1. tetragonal Cu₅Li₃O₁₀Y₄ (P4₂/mbc): ML-r²SCAN shear modulus G 42 GPa
2. rhombohedral As₂₄S₄Y₂₇ (R3): ML-r2SCAN+rVV10 shear modulus G 53 GPa
3. monoclinic MgSn₅Sr₆ (Cm): ML-r²SCAN shear modulus G 22 GPa
4. triclinic K₃Nb₄O₁₂ (P1): ML-r²SCAN shear modulus G 58 GPa
5. orthorhombic STi₂ (Pnnm): ML-r2SCAN+rVV10 shear modulus G 97 GPa
6. tetragonal GeInPd₂Sr (P4/nmm): ML-r²SCAN shear modulus G 23 GPa
7. orthorhombic AlBCs₂O₈Ti₂ (Pna2₁): ML-r²SCAN shear modulus G 30 GPa
8. cubic Pd₁₂RhY₄ (Im3̄m): ML-r²SCAN shear modulus G 44 GPa